Approximate values from a learned model for materials that may not exist (not calculations).

Calculations on a Sn₀.₀₉₃₇₅Ge₀.₉₀₆₂₅/Ge₀.₅₆₂₅Si₀.₄₃₇₅ heterostructure on a (110) GaAs substrate with ML-HSE06+SOC yield an estimated second layer's gap of 0.93 eV.

With ML-HSE06+SOC, we obtain for an Al₀.₁₈₇₅In₀.₈₁₂₅As/Hg₀.₁₂₅Mg₀.₈₇₅S₀.₃₇₅Se₀.₆₂₅ heterostructure on a (001) InP substrate an estimated second layer's gap of 2.85 eV.

Calculations on a GaAs/Al₀.₁₈₇₅Ga₀.₈₁₂₅As₀.₉₃₇₅Sb₀.₀₆₂₅ heterostructure on a (001) InP substrate with ML-HSE06+SOC yield an estimated second layer's gap of 0.86 eV.

With ML-HSE06+SOC, we obtain for a Ga₀.₂₅In₀.₇₅As/In₀.₈₁₂₅Al₀.₁₈₇₅As₀.₁₂₅P₀.₈₇₅ heterostructure on a (001) GaSb substrate an estimated second layer's gap of 1.05 eV.

With ML-HSE06+SOC, we obtain for In0.4375Al0.5625As0.8125Sb0.1875/InAs on ZnTe(001) an estimated second layer's gap of 0.285 eV.

With ML-HSE06+SOC, we obtain for a Ga₀.₇₅Al₀.₂₅P/AlSb₀.₃₁₂₅As₀.₆₈₇₅ heterostructure on a (001) AlAs substrate an estimated second layer's gap of 1.34 eV.

Calculations on Al0.4375Ga0.5625N/Mg0.25Cd0.125Zn0.625O on GaN(10−10) with ML-HSE06+SOC yield an estimated second layer's gap of 2.81 eV.

Calculations on an Al₀.₇₅Ga₀.₂₅As₀.₄₃₇₅P₀.₅₆₂₅/ZnSe₀.₇₅S₀.₂₅ heterostructure on a (001) GaAs substrate with ML-HSE06+SOC yield an estimated second layer's gap of 2.40 eV.

Calculations on a Si₀.₁₈₇₅Ge₀.₇₈₁₂₅Sn₀.₀₃₁₂₅/Ge heterostructure on a (001) Si₀.₅Ge₀.₅ substrate with ML-HSE06+SOC yield an estimated second layer's gap of 0.66 eV.

With ML-HSE06+SOC, we obtain for an InP₀.₈₁₂₅As₀.₁₈₇₅/In₀.₃₁₂₅Al₀.₆₈₇₅As₀.₃₇₅Sb₀.₆₂₅ heterostructure on a (110) InP substrate an estimated second layer's gap of 1.08 eV.

Calculations on an In₀.₃₇₅Ga₀.₆₂₅As₀.₉₃₇₅Sb₀.₀₆₂₅/Ga₀.₅In₀.₅P heterostructure on a (001) GaP substrate with ML-HSE06+SOC yield an estimated second layer's gap of 1.80 eV.

With ML-HSE06+SOC, we obtain for an Al₀.₆₈₇₅Ga₀.₃₁₂₅As₀.₃₇₅P₀.₆₂₅/GaP₀.₁₂₅N₀.₈₇₅ heterostructure on a (001) In₀.₅Ga₀.₅P substrate an estimated second layer's gap of 2.41 eV.